Within ML-DFT (r2SCAN), Ru5Co5In6Al2 (P6_3/mcm) is found to have a Drude plasma frequency of 2.39 eV. AlAu6CuSr2 (C2/m) was studied in ML-DFT (r2SCAN), where its Drude plasma frequency equals 4.26 eV. Sn3PtSr3 (Imm2) was studied in ML-DFT (r2SCAN), where its Drude plasma frequency equals 2.74 eV. Within ML-r2SCAN+rVV10, Ga4Rh6KTe2 (P4/mmm) is found to have a Drude plasma frequency of 3.33 eV.